Estimates, from a fitted model

# ML-estimated formation energy [eV atom⁻¹]; ML-estimated shear modulus [GPa]; ML-estimated volume per atom [Å³]; ML-estimated modulus of compression [GPa]; ML-estimated Debye temperature [K]
Y-Li compound YLi₂: 0.01, 8, 25.7, 22.4, 246
SeI₄: 0.03, 5.3, 40.2, 9.8, 103
Rb2Li2TeO5: -1.9, 26, 14.48, 51, 325
MgGe2: -0.12, 27, 21.4, 54, 302
MgH8S4F2: -0.8, 7.4, 13.87, 15.0, 272
Rb₂Ge₄S₉: -0.76, 12, 26.1, 21.3, 216
rubidium rhenium sulfide (RbReS₄): -0.68, 7.7, 27.1, 14.9, 154
Er-Pt compound ErPt: -1.2, 41, 20.9, 123, 210